Estimates, from a fitted model

ML-estimated bandgap [eV]:
B0.04Ga0.96N is 3.4
Al2SbTe4 is 1.2
Ag3Ho2CsSe5 is 1.8
SnMnCs2Se4 is 1.9
KGa0.3As0.7Se2 is 1.7
Sn0.75Zn0.25B2O3F2 is 4.9
Ho2CdTe4 is 1.2
SnH5CI1.09Br1.91N2 is 2.1
Y3Ga0.8Rb0.2S6 is 2.8
tetragonal Cu2ZnBa2Se2O2 [I4/mmm] is 2.2
RbTmSiO4 is 6.6
GeCl2 is 4.1
HgAg2S4Sn is 1.4
LiGe3P3 is 1.9
Ca2.2Cd0.8BiS3F3 is 1.9
Li0.0735Cu0.6615Ga0.71Ge0.285S2 is 2.4
K3TbCl0.3Br5.7 is 5.0
Bi2S2.95O0.05 is 1.2
La5As2S9Br0.15Cl2.85 is 2.9
Mn1.7111Cd0.0529H2.529Cl is 3.8
Mn0.25Tl6Cu0.75Te2O10 is 2.2
EuSb2O6 is 2.8
GdIn2.96Al0.04S6 is 1.2
Zr0.85Sc0.15O1.9615 is 5.2
Na0.95CeTl0.05S3 is 2.0
cubic Te2.54Ga2Se0.46 [F-43m] is 1.1
Ca3BiP3O12 is 4.1
Na2RbSbS4 is 2.8
Ge2S is 1.0
CaC1.5N0.5 is 3.0
Li4Zn2Ge2WS10 is 2.6
ZnLi2SiSe4 is 3.1